Surrogate-model predictions for materials that may not exist.

1. melt-quenched amorphous Ge₁₀Sb₃₇Se₅₃ (at.%): an ML model of a learned potential dens. 5.1 g/cm^3
2. amorphous Ge38Ga5Si5Te44Se8: an ML model of a learned potential dens. 5.1 g/cm^3
3. amorphous Si59Al27Sr14 oxynitride with 8% N: an ML model of a learned potential dens. 2.8 g/cm^3
4. amorphous Al73Si14Ti13 oxide: an ML model of a learned potential dens. 3.0 g/cm^3
5. amorphous S96Mg4 oxynitride with 18% N: an ML model of a learned potential dens. 3.0 g/cm^3
6. amorphous Sb14Se67Te19: an ML model of a learned potential dens. 4.9 g/cm^3
7. melt-quenched amorphous Ge₁₃Si₂₄S₆₃ (at.%): an ML model of a learned potential dens. 2.0 g/cm^3
8. melt-quenched amorphous (SiO₂)₀.₉₃(Y₂O₃)₀.₀₇: an ML model of a learned potential dens. 2.5 g/cm^3